Estimated by a model fitted to DFT

ML-predicted r²SCAN+rVV10 run on hexagonal TaSi2(10-10) grown on cubic YH2(111) finished: work of interfacial separation = 2.09 J m⁻²
ML-predicted r²SCAN+rVV10 run on hexagonal TaB2(0001) grown on cubic HfRu(100) finished: work of interfacial separation = 5.62 J m⁻²
ML-predicted r²SCAN+rVV10 run on tetragonal MoO2(100) grown on monoclinic Ir4Si5(100) finished: work of interfacial separation = 1.48 J m⁻²
ML-predicted r²SCAN+rVV10 run on hexagonal YB2(10-11) grown on L10 NbIr(101) finished: work of interfacial separation = 3.47 J m⁻²
ML-predicted r²SCAN+rVV10 run on rock-salt GdSb(100) grown on rhombohedral Bi4Se3(0001) finished: work of interfacial separation = 0.7 J m⁻²
ML-predicted r²SCAN+rVV10 run on P-6m2 WC(11-20) on C2/m Hf2Te(001) finished: work of interfacial separation = 2.37 J m⁻²
ML-predicted r²SCAN+rVV10 run on rock-salt ThP(100) grown on tetragonal MnO2(100) (remark: this method failed a lab check: work of separation) finished: work of interfacial separation = 2.73 J m⁻²
ML-predicted r²SCAN+rVV10 run on tetragonal AlGaAs2(112) [zincblende (110)] grown on tetragonal CdSiAs2(110) finished: work of interfacial separation = 1.62 J m⁻²
ML-predicted r²SCAN+rVV10 run on hexagonal Zn(0001) grown on cubic AuZn(100) finished: work of interfacial separation = 1.82 J m⁻²
ML-predicted r²SCAN+rVV10 run on rhombohedral B13C2(0001) grown on tetragonal Sn(101) finished: work of interfacial separation = 1.88 J m⁻²
ML-predicted r²SCAN+rVV10 run on hexagonal PdTe(10-10) grown on C15 NdMg2(100) finished: work of interfacial separation = 2.33 J m⁻²
ML-predicted r²SCAN+rVV10 run on fcc Au(111) grown on cubic ZrC(100) finished: work of interfacial separation = 2.06 J m⁻²
ML-predicted r²SCAN+rVV10 run on orthorhombic CaZrO3(010) grown on cubic ZnSe(110) finished: work of interfacial separation = 0.86 J m⁻²
ML-predicted r²SCAN+rVV10 run on Re(0001) on an ε-TaN-type TaN(10−11) substrate (remark: this method has passed no lab check, and failed one on pairs that react) finished: work of separation (WoS) = 3.81 J m⁻²
ML-predicted r²SCAN+rVV10 run on cubic Cu3TaSe4(110) grown on tetragonal CuGaSe2(110) finished: work of interfacial separation = 0.65 J m⁻²
ML-predicted r²SCAN+rVV10 run on TiSi2(010) (Fddd) grown on fcc Pd(111) finished: work of interfacial separation = 4.48 J m⁻²